Calculated results with some random noise added

* rutile (TiO₂), Nb-Ga pair (NbTi–GaTi): approximate HSE06 (remark: sensitive to the host's soft mode) donor level (+/0) below E_c 2.81 eV
* 2H-WSe2 (space group P63/mmc), Ta on W's site next to a vacancy of Se: approximate HSE06 E_b ((Ta_W–V_Se)⁻ formed from Ta_W⁻ + V_Se⁰, > 0 is attractive) 0.32 eV
* beta-Ga₂O₃, Li-Hf pair (LiGa–HfGa): approximate HSE06 E_b (neutral defects, > 0 is attractive) 3.83 eV
* monoclinic ZrO2 (space group P21/c), Ca on Zr's site next to Sr on Zr's site: approximate HSE06 (remark: the host may rearrange around Ca_Zr–Sr_Zr(+1); a lower state of Ca_Zr–Sr_Zr(+1) may be missing; the host may rearrange around Ca_Zr–Sr_Zr(0)) donor level (+/0) below E_c 5.13 eV
* zincblende Si₀.₅Ge₀.₅ (space group F-43m), F-Sn pair (Fᵢ–Sn_Ge), ordered alloy phase: approximate HSE06 (remark: Sn_Ge–F_i(0) may not be converged; Sn_Ge(0) can rearrange into a lower defect; F_i can rearrange into a lower defect) E_b (neutral defects, > 0 is attractive) 0.28 eV
* wurtzite GaN (space group P63mc), Sn on Ga's site next to interstitial N: approximate HSE06 donor level (+/0) above E_v 1.62 eV
* m-HfO₂, Y-C pair (YHf–CO): approximate HSE06 transition level (0/2−) above E_v 3.5 eV
* ZnTe (space group F-43m), Cl on Te's site next to a vacancy of Zn: approximate HSE06 acceptor level (0/−) above E_v 0.26 eV
* α-SnO, H-H pair (Hᵢ–Hᵢ): approximate HSE06 E_b (neutral defects, > 0 is attractive) 1.92 eV
* calcium fluoride (CaF₂) (space group Fm-3m), F-Na pair (Fᵢ–Na_Ca): approximate HSE06 E_b (neutral defects, > 0 is attractive) 0.88 eV
* ordered Hf₀.₅Zr₀.₅O₂ (space group Pc), Si-La pair (SiHf–LaZr), ordered alloy phase: approximate HSE06 (remark: the host may rearrange around La_Zr–Si_Hf(+2); the host may rearrange around La_Zr(+1)) E_b ((La_Zr–Si_Hf)²⁺ formed from La_Zr⁺ + Si_Hf⁺, > 0 is attractive) 0.35 eV
* indium phosphide (InP) (space group F-43m), migration of the Fe interstitial, zinc-blende, q=+1, unpaired electrons: 3: approximate r2SCAN (remark: The search reached its limit of time before it had tried every likely hop, so a lower path is likelier than usual) three-dimensional migration energy 0.92 eV